# Output of a DFT surrogate for materials that may not exist (not calculations)

crystalline Ti3WC4/a-SiO2; ML-r²SCAN (remark: a learned potential made the glass; this method failed a lab check); effective gate work function φm,eff 4.07 eV
NbSn/a-HfO2; ML-r²SCAN (remark: a learned potential made the glass; this method failed a lab check); effective gate work function φm,eff 4.32 eV
Cd/a-HfSiO4; ML-r²SCAN (remark: a learned potential made the glass; this method failed a lab check); effective gate work function φm,eff 4.02 eV
Pb3Nb on amorphous HfO2 with 2 O/nm² between them; ML-r²SCAN (remark: a learned potential made the glass; this method failed a lab check); effective gate work function φm,eff 4.37 eV
Ti3Be on amorphous Al2O3 with 4.5 O/nm² between them; ML-r²SCAN (remark: a learned potential made the glass; this method failed a lab check); effective gate work function φm,eff 3.72 eV
Pd3Mo/a-HfO2, with 7 interfacial O atoms per nm²; ML-r²SCAN (remark: a learned potential made the glass; this method failed a lab check); effective gate work function φm,eff 5.66 eV
Hf3Sb/a-HfSiO4; ML-r²SCAN (remark: a learned potential made the glass; this method failed a lab check); effective gate work function φm,eff 3.92 eV
crystalline TaVC2/a-HfO2; ML-r²SCAN (remark: a learned potential made the glass; this method failed a lab check); effective gate work function φm,eff 4.24 eV
crystalline Nb3PdN4/a-HfO2; ML-r²SCAN (remark: a learned potential made the glass; this method failed a lab check); effective gate work function φm,eff 4.02 eV
PbHf/a-ZrO2; ML-r²SCAN (remark: a learned potential made the glass; this method failed a lab check); effective gate work function φm,eff 3.70 eV
NbAl on amorphous SiO2; ML-r²SCAN (remark: a learned potential made the glass; this method failed a lab check); effective gate work function φm,eff 4.02 eV
V3Re on amorphous SiO2; ML-r²SCAN (remark: a learned potential made the glass; this method failed a lab check); effective gate work function φm,eff 3.97 eV